Surrogate-model predictions (not first-principles results).

- Li3ScIn3CuRh2 in No. 83: ML-r2SCAN bulk elastic modulus 90 GPa
- amorphous Al2O3/AgNi interface: ML-r2SCAN (remark: a learned potential made the glass) work of separation W_sep without relaxation 0.6 J m-2
- K7Li3Zr2Ni2Bi6N6 in No. 38: ML-r2SCAN plasma frequency 3.4 eV
- HgGa4As4S in R3m, (11-20) surface: ML-r²SCAN+rVV10 ionization potential (IP) 5.4 eV
- BeH(BH4) in No. 24: ML-r2SCAN estimated bandgap 5.7 eV
- RbCrBr2F3 in No. 69: ML-r²SCAN+U+rVV10 hole effective mass 1.3 mₑ
- niobium oxide diiodide in No. 5: ML-r2SCAN κL (avg., isotopically pure, 300 K, r2SCAN-BTE) 8 W m⁻¹ K⁻¹
- FeBe4 in No. 139: ML-r2SCAN bulk elastic modulus 140 GPa
- Ag2TiSeO6 in No. 146: ML-PBEsol E_form -1.2 eV per atom
- LiNi3Ti2O6 in No. 12: ML-r2SCAN estimated bandgap 0.0 eV
- RhPtZnGa in F-43m, Ga migration by the interstitial mechanism, path: the easiest: ML-r²SCAN on a learned potential's paths Em 0.6 eV
- TiGeBi4PbS13 in P1: ML-r²SCAN+rVV10 electron band mass 1.7 mₑ
- amorphous Ti55Sr45 oxide: ML-r²SCAN with HSE06's shift (remark: a learned potential made the glass; this method failed a lab check) estimated Tauc band gap 4.6 eV
- amorphous HfO2/BaCu interface: ML-r2SCAN (remark: a learned potential made the glass; this method failed a lab check) effective metal work function 3.3 eV
- TiO2–Nb2O5–CaO glass (53.8 mol% TiO2, 25 mol% Nb2O5, 21.2 mol% CaO): ML-r²SCAN with HSE06's shift (remark: a learned potential made the glass; this method failed a lab check) estimated Tauc band gap 4.2 eV
- Hf3AuC(150) surface in No. 3: ML-r2SCAN workfunction 3.7 eV
- CuGaS2 (101)/HfSe3 (101) interface, coincidence cell 2: ML-r²SCAN+rVV10 with HSE06 band edges ΔEv (film relative to the substrate) -0.4 eV
- MgFe in Pm: ML-r²SCAN, quasi-harmonic to first order mean linear thermal expansion coefficient at 300 K from r2SCAN 16 ppm/°C
- HfPbBr4Cl2 in No. 8: ML-r2SCAN estimated bandgap 3.7 eV
- Sr3In2(AsO4)4(011) surface in No. 14: ML-r2SCAN surface energy γ 0.8 J m-2
- Sr3Ge2As4 in P-1, (100) surface, from the bulk band edges: ML-r2SCAN ionization potential (IP) 3.7 eV
- Nb (110) bonded to Ni2Si (210) (Co2Si structure): ML-r²SCAN+rVV10 (remark: this method failed a lab check) W_sep 4.4 J m-2
- Sc4GeSe4 in No. 2: ML-r2SCAN E_form -1.7 eV per atom
- Ag2Se3O7 in P-1: ML-r2SCAN electron band mass 3 mₑ
- Co4Ru5Ag in No. 2: ML-r2SCAN bulk elastic modulus 225 GPa
- SrCd2O3(01-12) surface in No. 164, from the bulk band edges: ML-HSE06 ionization potential (IP) 5.2 eV
- SrSiF6 in R-3, at 300 K: ML-r2SCAN lattice thermal conductivity κl in the absence of isotopic disorder 1.4 W m⁻¹ K⁻¹
- titanium in No. 194, dilute Mn dopant: ML-r2SCAN solution energy relative to the elemental solute 0.1 eV
- SiO2-HfO2-Ga2O3 glass (molar ratio 90.8:7.1:2): ML-r²SCAN with HSE06's shift (remark: a learned potential made the glass; this method failed a lab check) estimated Tauc band gap 6.7 eV
- P213 CoSi(100) on P63/mmc Sm(0001), fit 2: ML-r²SCAN+rVV10 (remark: this method failed a lab check) W_sep 3.4 J m-2
- BaBeF4 in I41/amd, (100) surface: ML-r2SCAN ionization potential (IP) 8.7 eV
- WSe2 (0001)/HgCdO2 (100) interface: ML-r²SCAN+rVV10 with HSE06 band edges ΔEv (film relative to the substrate) 1.1 eV